# Neural-network predictions for real and hypothetical materials

Formula, Theory, Remark, Young's modulus E [GPa]
melt-quenched amorphous Nb0.51Ge0.24P0.13Hf0.12Ox, ML-r2SCAN+rVV10, a learned potential made the glass, 64
amorphous K24Te46S30, ML-r2SCAN+rVV10, a learned potential made the glass, 18
a-Fe0.57Co0.18Hf0.15B0.1, ML-DFT (r2SCAN), a learned potential made the glass; the modulus is about 15% above a fully relaxed glass's, 143
melt-quenched amorphous Ge0.48As0.3Sb0.14Zn0.08, ML-r2SCAN+rVV10, a learned potential made the glass, 56
melt-quenched amorphous Zr0.45Ta0.34Si0.14Hf0.07Ox, ML-r2SCAN+rVV10, a learned potential made the glass, 108
melt-quenched amorphous In0.71Ba0.19Zr0.05Al0.05Ox, ML-r2SCAN+rVV10, a learned potential made the glass, 84
melt-quenched amorphous Ge0.46Ba0.34La0.2Ox, ML-r2SCAN+rVV10, a learned potential made the glass, 56
amorphous Ta46Hf42Ba12 oxide, ML-r2SCAN+rVV10, a learned potential made the glass, 101